To the reader: each result here is what a machine-learned model estimates the named functional would give, not a calculation or measurement. Some random noise has been added.

At the ML-predicted DFT-HSE06 level, the binding energy of the complex for neutral defects (energy released on pairing) for an interstitial lithium atom neighboring an interstitial niobium atom in zinc-blende SiGe (chemically ordered alloy) is 0.9 eV.
Within the ML-predicted DFT-HSE06 approximation, the binding energy of the complex for neutral pair from neutral constituents (isolated defects minus complex) for a Ni–vacancy defect pair (Niᵢ–V_Ge) in zinc-blende Si₀.₅Ge₀.₅ (No. 216, compositionally ordered alloy) takes the value 3.0 eV.
In this work, the incremental binding energy (separate cluster and interstitial minus the combined complex, all neutral) for germanium (Ge) containing one Ru atom in an interstitial position attached to a dopant-vacancy complex of composition As3V at the ML-predicted DFT-HSE06 level is 2.6 eV.
What does ML-predicted DFT-HSE06 give for the total complex binding energy (summed formation energies of the neutral constituents minus that of the neutral cluster) of the vacancy-centred B3BiV cluster in diamond cubic Si? 4.13 eV.
For the binding energy Eb (> 0 is attractive) for neutral defects for a nearest-neighbor Pt(Si)–F(i) pair in diamond cubic Si (Fd-3m), the ML-predicted DFT-HSE06 value is 1.04 eV.
For reference, the ML-predicted DFT-HSE06 sequential binding energy (energy with which the preformed neutral cluster holds one further neutral interstitial) for the F interstitial bound to a complex of one vacancy and three In on adjoining lattice sites in diamond-cubic Ge is 2.1 eV.
